{"formula": "trigonal La4TeSO12", "sg": "P321, no. 150", "xc": "ML-r2SCAN+U", "m_h* [m_e]": 5.9}
{"formula": "hexagonal ErFe3Mn2", "sg": "P6/mmm, no. 191", "xc": "ML-r²SCAN", "bulk elastic modulus [GPa]": 101}
{"formula": "orthorhombic Mg2CdSeS2", "sg": "Cmc2_1, no. 36", "case": "silver in an interstitial position", "xc": "an ML model of the study of a defect (r2SCAN+rVV10, against HSE06's band edges)", "remark": "further charges may be stable", "defect formation energy at mid-gap under the most favorable growth conditions [eV]": 1.04}
{"formula": "monolayer Bi2Se3 on an Ag(111) electrode", "xc": "ML-r2SCAN+rVV10", "unrelaxed work of separation W_sep [J/m^2]": 0.78}